Rough figures, taken from calculations and perturbed at random

compound, case, functional, binding energy (positive if they attract) (between neutral defects) [eV]
4H-SiC, aluminum atom occupying a silicon site paired with oxygen at a carbon site, approximate HSE06, 3.72